Neural-network predictions for known or invented materials (not simulated directly).

RaPaNbO6 in P-31c by ML-DFT-r2SCAN → mn* parallel to the (001) plane 6.8 m_e
Na3Bi3NpSe8 in No. 166 by ML-r²SCAN+rVV10 → mn* parallel to the (001) plane 5.7 m_e
Sr2MnSi2O7 in P42/mnm by ML-r²SCAN+U → mn* parallel to the (001) plane 0.47 m_e
GeTe2O5 in No. 133 by ML-r²SCAN+U → mn* parallel to the (001) plane 0.71 m_e
tetragonal PrVO4 in No. 141 by ML-r²SCAN+rVV10 → mn* parallel to the (001) plane 1.43 m_e
Rb2MgTe6Br7 in No. 143 by ML-r²SCAN+rVV10 → mn* parallel to the (001) plane 3.1 m_e
NaZr2(SbO4)3 in No. 167 by ML-DFT-r2SCAN → mn* parallel to the (001) plane 0.52 m_e
Tl6CrF12 in No. 148 by ML-DFT-r2SCAN → mn* parallel to the (001) plane 15.6 m_e
Sr(SeH)I in No. 186 by ML-r²SCAN+rVV10 → mn* parallel to the (001) plane 0.53 m_e
BaYCuBiO5 in No. 129 by ML-r²SCAN+U → mn* parallel to the (001) plane 0.59 m_e
CaMg2In12Se14S7 in No. 164 by ML-r²SCAN+rVV10 → mn* parallel to the (001) plane 0.165 m_e
C3H3AuO6 in P63 by ML-r²SCAN+rVV10 → mn* parallel to the (001) plane 5.9 m_e
CaH2 in No. 194 by ML-DFT-r2SCAN → mn* parallel to the (001) plane 0.61 m_e
SrCuHgF6 in No. 149 by ML-DFT-r2SCAN → mn* parallel to the (001) plane 7.0 m_e
KPb2InO6 in R3 by ML-r²SCAN+rVV10 → mn* parallel to the (001) plane 0.276 m_e
Ba2O(OH)2 in No. 164 by ML-r²SCAN+rVV10 → mn* parallel to the (001) plane 0.60 m_e
Rb2NaAsCl6 in No. 87 by ML-r²SCAN+rVV10 → mn* parallel to the (001) plane 0.88 m_e
LaAlWO6 in No. 149 by ML-DFT-r2SCAN → mn* parallel to the (001) plane 1.33 m_e
Rb3MoO3Cl3 in No. 146 by ML-DFT-r2SCAN → mn* parallel to the (001) plane 6.6 m_e
Cs5(SeO4)3Cl in No. 176 by ML-DFT-r2SCAN → mn* parallel to the (001) plane 1.02 m_e
AcFeOsO6 in P312 by ML-r²SCAN+U → mn* parallel to the (001) plane 2.72 m_e
Ag2TiSiO5 in No. 129 by ML-DFT-r2SCAN → mn* parallel to the (001) plane 0.58 m_e
TlPb2InBr6 in No. 146 by ML-r²SCAN+rVV10 → mn* parallel to the (001) plane 1.48 m_e
K3ZnHg2F9 in No. 164 by ML-DFT-r2SCAN → mn* parallel to the (001) plane 0.44 m_e